Estimates, from a fitted model

Columns: ML-estimated band gap [eV]; ML-estimated volume per atom [Å³]; ML-estimated electronic dielectric constant; ML-estimated thermal conductivity [W/(cm K)]; ML-estimated Debye temperature [K]
Ba<sub>3</sub>MnB<sub>2</sub>Se<sub>8</sub>: 1.93, 27.0, 5.7, 0.0085, 179
Rb<sub>2</sub>In<sub>2</sub>B<sub>2</sub>O<sub>7</sub>: 3.71, 14.53, 2.84, 0.0242, 316
Ba4ZnGa5Se12: 2.55, 27.9, 5.6, 0.0077, 204
Cr2Hg0.97Cd0.03Se4: 0.72, 22.1, 10.1, 0.0174, 200
Cs<sub>2</sub>ScHCl<sub>6</sub> (R-3m, rhombohedral): 5.54, 28.8, 2.82, 0.0084, 179
LuGa<sub>0.5</sub>As<sub>1.5</sub>: 0.73, 22.0, 12.3, 0.0334, 259
Nd<sub>4</sub>InPS<sub>9</sub>: 2.30, 22.9, 6.5, 0.0082, 277
Sr5Al1.94In0.06Se8: 3.04, 27.4, 5.1, 0.0090, 230
CsNdGa<sub>4</sub>Te<sub>8</sub>: 1.15, 33.7, 7.8, 0.0062, 161
Sr<sub>2</sub>AgS<sub>3</sub>: 2.26, 24.1, 5.5, 0.0127, 266
CsIn<sub>0.15</sub>W<sub>1.85</sub>O<sub>6</sub>: 3.30, 15.90, 4.07, 0.0174, 273
Cs<sub>2</sub>Zn(SnSe<sub>3</sub>)<sub>2</sub>: 2.03, 32.9, 5.1, 0.0057, 147
H<sub>6</sub>AsP<sub>0.2</sub>N<sub>0.8</sub>O<sub>4</sub>: 5.42, 9.50, 2.43, 0.0097, 340
Na<sub>0.96</sub>K<sub>0.04</sub>BO<sub>2</sub>: 5.66, 11.10, 2.33, 0.0234, 454
Pt<sub>2</sub>AsSe<sub>2</sub>I<sub>3</sub>: 1.22, 28.4, 10.3, 0.0135, 144
TaPb<sub>2</sub>O<sub>4</sub>: 3.12, 16.39, 5.4, 0.0155, 210
Sr<sub>3</sub>Ge<sub>2</sub>O<sub>5</sub>F<sub>4</sub>: 5.54, 14.26, 2.65, 0.0200, 366
Ca<sub>2</sub>ReNiO<sub>6</sub>: 0.58, 11.28, 8.6, 0.0295, 465
Na<sub>2</sub>MgGeS<sub>4</sub>: 3.57, 21.5, 4.23, 0.0153, 301
ScTlO2: 2.55, 14.96, 5.8, 0.0256, 313
Cd<sub>0.2</sub>In<sub>2.4</sub>Ag<sub>0.4</sub>Te<sub>3.6</sub>S<sub>0.4</sub>: 0.83, 33.2, 8.4, 0.0085, 163
CsZn0.1Cd0.9Cl3: 4.79, 28.8, 3.09, 0.0095, 210
GaAs<sub>0.99</sub>N<sub>0.01</sub>: 1.31, 22.5, 11.0, 0.222, 343
Mg<sub>2</sub>P<sub>3</sub>Cl: 2.01, 20.4, 6.4, 0.0310, 392